Machine-learning estimates, not calculations

a Pm-3n Mo3Ge(111)/R-3m Bi(0001) junction was studied in ML-r2SCAN+rVV10, where its ideal work of separation (W_sep) equals 2.2 J/m².
R-3m KErS2(0001) on R-3m SrCN2(11-20) was studied in ML-r2SCAN+rVV10, where its ideal work of separation (W_sep) equals 0.3 J/m².